{"compound": "Be2 Ir1 Na3 O6", "space_group": "C2/m, no. 12", "method": "ML-r²SCAN", "ε1 at 633 nm": 4}
{"compound": "Nb1 Rh1 Se4", "space_group": "P312, no. 149", "method": "ML-r2SCAN+rVV10", "ε1 at 633 nm": 11}
{"compound": "Bi9 Hf2 Mg1", "space_group": "P4/mmm, no. 123", "method": "ML-r²SCAN", "ε1 at 633 nm": -12}
{"compound": "Sn2S", "space_group": "Cmcm", "method": "ML-r2SCAN+rVV10", "ε1 at 633 nm": 5}
{"compound": "Sr4Al13NiPt3", "space_group": "P-62m", "method": "ML-r²SCAN", "ε1 at 633 nm": -2}
{"compound": "Ag8 Mg8 Pd1 Ru1", "space_group": "I4/mmm, no. 139", "method": "ML-r²SCAN", "ε1 at 633 nm": -12}
{"compound": "Cr1 Ni5 Si1 Ta2 Zn2", "space_group": "P-3m1, no. 164", "method": "ML-r²SCAN", "ε1 at 633 nm": 6}
{"compound": "Mn1 Pt9 Sb2", "space_group": "P-42m, no. 111", "method": "ML-r²SCAN", "ε1 at 633 nm": 10}
{"compound": "Au2 Ca2 In1", "space_group": "P4/mbm, no. 127", "method": "ML-r²SCAN", "ε1 at 633 nm": -9}
{"compound": "Al2 In1 Sn1", "space_group": "P4/mmm, no. 123", "method": "ML-r²SCAN", "ε1 at 633 nm": -46}
{"compound": "Ag3 Sn6 Sr2", "space_group": "P-62m, no. 189", "method": "ML-r²SCAN", "ε1 at 633 nm": -5}
{"compound": "Co2 Rh3 Ti1", "space_group": "Fmm2, no. 42", "method": "ML-r²SCAN", "ε1 at 633 nm": -1}